amorphous Ge–As–Se–S (3 at.% Ge, 59 at.% As, 33 at.% Se and 5 at.% S) was studied in ML-r2SCAN+D3 (remark: a learned potential made the glass), where its per-atom formation energy equals 0.02 eV/atom.

Within ML-r2SCAN meta-GGA, amorphous tellurium titanium magnesium oxynitride (Te$_{0.58}$Ti$_{0.25}$Mg$_{0.17}$O$_{0.973}$N$_{0.571}$) (remark: a learned potential made the glass) is found to have a per-atom formation energy of -1.45 eV/atom.

amorphous Ti$_{0.69}$Si$_{0.23}$Ta$_{0.08}$O$_x$ was studied in ML-r2SCAN meta-GGA (remark: a learned potential made the glass), where its per-atom formation energy equals -2.87 eV/atom.

amorphous Ge19S50Se31 was studied in ML-r2SCAN+D3 (remark: a learned potential made the glass), where its per-atom formation energy equals -0.10 eV/atom.

amorphous scandium lanthanum silicon oxynitride (Sc$_{0.36}$La$_{0.33}$Si$_{0.31}$O$_{1.064}$N$_{0.394}$) was studied in ML-r2SCAN meta-GGA (remark: a learned potential made the glass), where its per-atom formation energy equals -2.89 eV/atom.

Within ML-r2SCAN+D3, amorphous Ge–Si–Se (30 at.% Ge, 5 at.% Si and 65 at.% Se) (remark: a learned potential made the glass) is found to have a per-atom formation energy of -0.21 eV/atom.

amorphous La55S39Sr6 oxynitride with 27% N was studied in ML-r2SCAN meta-GGA (remark: a learned potential made the glass), where its per-atom formation energy equals -2.65 eV/atom.

Within ML-r2SCAN meta-GGA, amorphous Al$_{0.55}$Sc$_{0.23}$Si$_{0.22}$O$_x$ (remark: a learned potential made the glass) is found to have a per-atom formation energy of -3.21 eV/atom.

Within ML-r2SCAN meta-GGA, amorphous Ge$_{0.53}$Al$_{0.42}$Sr$_{0.05}$O$_x$ (remark: a learned potential made the glass) is found to have a per-atom formation energy of -2.56 eV/atom.

amorphous La47Si32Al21 oxide was studied in ML-r2SCAN meta-GGA (remark: a learned potential made the glass), where its per-atom formation energy equals -3.40 eV/atom.

amorphous Ta–As–Te (8 at.% Ta, 27 at.% As and 65 at.% Te) was studied in ML-r2SCAN+D3 (remark: a learned potential made the glass), where its per-atom formation energy equals 0.02 eV/atom.

amorphous Ge–Si–Se (22 at.% Ge, 8 at.% Si and 70 at.% Se) was studied in ML-r2SCAN+D3 (remark: a learned potential made the glass), where its per-atom formation energy equals -0.21 eV/atom.

Within ML-r2SCAN meta-GGA, amorphous Si$_{0.72}$Al$_{0.23}$La$_{0.05}$O$_x$ (remark: a learned potential made the glass) is found to have a per-atom formation energy of -2.99 eV/atom.

Within ML-r2SCAN+D3, amorphous Ga–Ge–Sb–Te–S (13 at.% Ga, 27 at.% Ge, 9 at.% Sb, 24 at.% Te and 27 at.% S) (remark: a learned potential made the glass) is found to have a per-atom formation energy of -0.19 eV/atom.

amorphous As–Se–S (49 at.% As, 34 at.% Se and 17 at.% S) was studied in ML-r2SCAN+D3 (remark: a learned potential made the glass), where its per-atom formation energy equals -0.01 eV/atom.

amorphous As–Sb–Se (38 at.% As, 9 at.% Sb and 53 at.% Se) was studied in ML-r2SCAN+D3 (remark: a learned potential made the glass), where its per-atom formation energy equals -0.04 eV/atom.